# ML estimates for known or invented materials (not simulated directly)

Zn3NiO4 in I-42m, No. 121 | ML-r2SCAN+rVV10 | formation energy: -1.48 eV per atom
K24Te7SeO4 in Pm, No. 6 | ML-HSE06 | estimated E_gap: 2.57 eV
Ca3Y6Zn16Ga2Pd6 in Immm, No. 71 | ML-PBEsol | estimated E_gap: 0.00 eV
La7PN5 in Cmcm, No. 63 | ML-r2SCAN, quasi-harmonic to first order | r²SCAN orientation-averaged coefficient of linear thermal expansion at 300 K: 9.4 ×10⁻⁶ K⁻¹
CsB6 in C222, No. 21, (111) surface | ML-PBEsol | workfunction: 3.42 eV
Te11Ga4Se85 glass | an ML model of a learned potential | dens.: 4.37 g/cm³
CsYMo2O8 in Pccm, No. 49 | ML-r²SCAN | ε_∞: 3.22
glassy Fe59Co22Si16B3 | ML-r²SCAN (remark: a learned potential made the glass; the modulus is about 15% above a fully relaxed glass's) | Young's modulus: 159 GPa
Ti3Rh4Au in P4/mmm | ML-r²SCAN | estimated E_gap: 0.00 eV
BiRhRuO6 in P21/c | ML-r²SCAN | estimated E_gap: 0.00 eV
Ge(111) covered by NbS | ML-r2SCAN with HSE06 band edges (remark: this method failed a lab check) | n-type Schottky barrier: 0.44 eV
ZnNi3B4O10 in P1, No. 1 | ML-r2SCAN+U | G-modulus: 64 GPa
LiGaO2(010) covered by V(110) | ML-r2SCAN+rVV10 with HSE06 band edges | n-type Schottky barrier: 0.81 eV
junction between La0.5Bi0.5LuO3 and Ba0.5Sr0.5ZrO3, strained to Ba0.5Sr0.5Hf0.75Ti0.25O3 (001) | an ML model of a dielectric-dependent hybrid + SOC (remark: this method failed a lab check) | band offset VBM(La0.5Bi0.5LuO3) − VBM(Ba0.5Sr0.5ZrO3): 1.35 eV
CeInO3 in P63cm, No. 185, (10-10) surface, from the bulk band edges | ML-r²SCAN | ionization energy: 3.64 eV
junction between InGaAs (In content 87.5%) and In0.0625Ga0.9375As0.125Sb0.875, strained to GaSb (001) | ML-HSE06 + SOC (remark: this method failed a lab check) | band offset CBM(In0.0625Ga0.9375As0.125Sb0.875) − CBM(In0.875Ga0.125As): 0.69 eV